At the ML-r2SCAN level, amorphous 66.7CaO-33.3P₂O₅ (mol%) (remark: a learned potential made the glass) shows a static k value of 8.6.

According to ML-r2SCAN, amorphous 51.6SiO₂-26.3GeO₂-16.8WO₃-5.3Al₂O₃ (mol%) (remark: a learned potential made the glass) has a static k value of 5.08.

At the ML-r2SCAN level, amorphous 86.4HfO₂-8.5Nb₂O₅-5.1Y₂O₃ (mol%) (remark: a learned potential made the glass) shows a static k value of 20.1.

At the ML-r2SCAN level, amorphous Si54Lu46 oxide (remark: a learned potential made the glass) shows a static k value of 8.5.

At the ML-r2SCAN level, amorphous Ga88La6Y6 oxynitride with 30% N (remark: a learned potential made the glass) shows a static k value of 13.8.

At the ML-r2SCAN level, a-Hf₀.₅₉Al₀.₂₆Sr₀.₁₅O₀.₉₁₄N₀.₅₃₇ (remark: a learned potential made the glass) shows a static k value of 17.2.

According to ML-r2SCAN, amorphous Zr92Al8 oxide (remark: a learned potential made the glass) has a static k value of 23.0.

According to ML-r2SCAN, amorphous 57.1TeO₂-23.8PbO-11.3Al₂O₃-7.7Bi₂O₃ (mol%) (remark: a learned potential made the glass) has a static k value of 18.0.